Learned estimates of DFT results for real and hypothetical materials:

When the strontium indium oxide SrIn2O4 in P63 is calculated with ML-HSE06 hybrid DFT, the estimated band-gap energy is 3.03 eV.
We ran ML-HSE06 hybrid DFT on intermetallic PbNb3Fe6 in Immm and found that its estimated band-gap energy is 0.00 eV.